# A fitted model's guesses for possibly hypothetical materials (not calculations)

CsOH·3H₂O (P2₁/c), O vacancy | ML-DD-RSH-CAM (remark: further charges may be stable) | ε(0/+) − E_v 5.63 eV
Al₂TaO₅ (P1), neutral O vacancy, at the O-rich extreme | ML-DFT (r2SCAN) | defect formation enthalpy ΔH_f 6.19 eV
Y₃Hf₃Ta₅Pd₂ (P4/mmm) | ML-DFT (r2SCAN) | plasma frequency ω_p 3.61 eV
Nb (110) contact to ML Sb₂Te₃ | ML-r²SCAN+rVV10 with HSE06 band edges (remark: this method failed a lab check) | n-type SBH -0.17 eV
Sb₂Te₂Se (0001) with a Sr₂Si (001) overlayer | ML-r²SCAN+rVV10 with HSE06 band edges | valence band offset of the film with respect to the substrate 0.33 eV
Au₃Ba electrode on a-HfO₂ | ML-DFT (r2SCAN) (remark: a learned potential made the glass; this method failed a lab check) | effective work function (EWF) 3.49 eV
ordered In₀.₅Ga₁.₅O₃ (R3̄) | ML-GW (G0W0@r²SCAN) | predicted E_g 4.33 eV
TaCr₂/β-Ga₂O₃ (2̄01) | ML-r²SCAN with HSE06 band edges (remark: this method failed a lab check) | n-type SBH -0.08 eV